Machine-learning estimates, not calculations

cubic LiGa(110) on top of cubic Fe(110) | ML-estimated r²SCAN+rVV10 | ideal work of separation (W_sep) 2.9 J m-2
Be(0001) on a Ru-ended RuSi(111) substrate | ML-estimated r²SCAN+rVV10 (remark: this method has passed no lab check, and failed one on pairs that react) | separation work 3.8 J m-2
tetragonal MoB(001) on top of tetragonal YB4(001) | ML-estimated r²SCAN+rVV10 | ideal work of separation (W_sep) 3.2 J m-2
cubic SrPd2(111) on top of cubic NiMnSb(111) | ML-estimated r²SCAN+rVV10 | ideal work of separation (W_sep) 2.3 J m-2
C2/c YNbO4(010) on P212121 GeF2(100) | ML-estimated r²SCAN+rVV10 | ideal work of separation (W_sep) 0.7 J m-2
Fm-3m YB12(110) on Pm-3m YbHg(100) | ML-estimated r²SCAN+rVV10 | ideal work of separation (W_sep) 3.2 J m-2
cubic HfRu(100) on top of orthorhombic Nb2C(100) | ML-estimated r²SCAN+rVV10 | ideal work of separation (W_sep) 5 J m-2
hexagonal Tl(0001) on top of cubic ScPt(111) | ML-estimated r²SCAN+rVV10 | ideal work of separation (W_sep) 1.8 J m-2
hexagonal C(0001) on top of orthorhombic FeAl6(001) | ML-estimated r²SCAN+rVV10 | ideal work of separation (W_sep) 0.4 J m-2
cubic LiGa(110) on top of rhombohedral NdAlO3(11-20) | ML-estimated r²SCAN+rVV10 (remark: this method failed a lab check: work of separation) | ideal work of separation (W_sep) 1.1 J m-2
tetragonal TaNi2(001) on top of orthorhombic Nb2C(011) | ML-estimated r²SCAN+rVV10 | ideal work of separation (W_sep) 3.9 J m-2
Im-3m W(110) on I4/mcm Nb5Si3(100) | ML-estimated r²SCAN+rVV10 | ideal work of separation (W_sep) 4.7 J m-2